Approximate values from a learned model for materials that may not exist (not calculations)

With ML-r2SCAN meta-GGA, we obtain for Ta₁₁NiGePt₅ [P4/nmm] a maximum ρλ over the transport axes of 36 ×10⁻¹⁶ Ω m².